- monoclinic Al3In10Ga9 (space group Cm, no. 8): ML-r²SCAN predicted band gap 0.00 eV
- tetragonal Ru2VO6 (space group P-421m, no. 113): ML-r2SCAN+U predicted band gap 0.00 eV
- Ba3Ti9In3Ga4Ni4 (space group P1): ML-r²SCAN predicted band gap 0.00 eV
- monoclinic HgZn2Be2S5 (space group C2, no. 5): ML-r2SCAN+rVV10 predicted band gap 2.63 eV
- Ru3BiBr3 (space group P63/mmc): ML-r2SCAN+rVV10 predicted band gap 0.00 eV
- rhombohedral germanium carbide (GeC) (space group R-3m, no. 166): ML-r2SCAN+rVV10 predicted band gap 0.21 eV
- Y5TaMo2O16 (space group Cmmm): ML-r2SCAN+U predicted band gap 2.19 eV
- NaCs2GeAg4 (space group P2/m): ML-r2SCAN+rVV10 predicted band gap 0.00 eV